Task: estimate the ML-r2SCAN result for AuRh4Zn2Ga (space group P4/mmm).
Answer: maximum plasma energy ħω_p 5.2 eV

Q: What does ML-r2SCAN give for WRh2Pd (space group #59)?
A: The maximum plasma energy ħω_p is 4.3 eV.

Q: What does ML-r2SCAN give for Ta2Pd9Au (space group #123)?
A: The maximum plasma energy ħω_p is 3.4 eV.

Q: What does ML-r2SCAN give for Zn2Al7 (space group #162)?
A: The maximum plasma energy ħω_p is 10.1 eV.

Task: estimate the ML-r2SCAN result for DyZr2Ga4 (space group #139).
Answer: maximum plasma energy ħω_p 4.0 eV

Q: What does ML-r2SCAN give for TcMn2C (space group #194)?
A: The maximum plasma energy ħω_p is 3.1 eV.

Q: What does ML-r2SCAN give for Sc3Fe4Si4 (space group #109)?
A: The maximum plasma energy ħω_p is 2.0 eV.

Task: estimate the ML-r2SCAN result for Hf4MgAuN6 (space group #2).
Answer: maximum plasma energy ħω_p 4.0 eV

Q: What does ML-r2SCAN give for Hf4Ti9Nb3Sn8N8 (space group P3m1)?
A: The maximum plasma energy ħω_p is 5.2 eV.

Task: estimate the ML-r2SCAN result for Li3RhPd2Zn3 (space group #189).
Answer: maximum plasma energy ħω_p 5.7 eV

Q: What does ML-r2SCAN give for Sr2La6In (space group #12)?
A: The maximum plasma energy ħω_p is 2.4 eV.

Task: estimate the ML-r2SCAN result for Zn3InGa2Si6Rh20 (space group #139).
Answer: maximum plasma energy ħω_p 3.9 eV

Task: estimate the ML-r2SCAN result for Sr2MgAl16 (space group R3m).
Answer: maximum plasma energy ħω_p 5.3 eV

Task: estimate the ML-r2SCAN result for In9VSb2 (space group I4/mcm).
Answer: maximum plasma energy ħω_p 3.5 eV

Task: estimate the ML-r2SCAN result for Sc7Al3HI (space group #69).
Answer: maximum plasma energy ħω_p 2.0 eV

Q: What does ML-r2SCAN give for Ba3Ti4Cu18Si7Bi2 (space group #5)?
A: The maximum plasma energy ħω_p is 2.8 eV.

Task: estimate the ML-r2SCAN result for Ti5P3 (space group #193).
Answer: maximum plasma energy ħω_p 2.8 eV

Task: estimate the ML-r2SCAN result for BaScPd4Sn2 (space group #187).
Answer: maximum plasma energy ħω_p 5.6 eV

Q: What does ML-r2SCAN+rVV10 give for RaLaO2 (space group #166)?
A: The maximum plasma energy ħω_p is 4.4 eV.

Q: What does ML-r2SCAN give for Ni3CuN (space group #63)?
A: The maximum plasma energy ħω_p is 3.5 eV.

Task: estimate the ML-r2SCAN result for SrPt4B (space group #174).
Answer: maximum plasma energy ħω_p 4.6 eV

Task: estimate the ML-r2SCAN result for Ho3Ir3Ga8 (space group #71).
Answer: maximum plasma energy ħω_p 3.5 eV

Task: estimate the ML-r2SCAN result for La3CoGa3Ge2 (space group #189).
Answer: maximum plasma energy ħω_p 2.6 eV

Task: estimate the ML-r2SCAN result for Ho4Co2PtZn (space group #12).
Answer: maximum plasma energy ħω_p 2.6 eV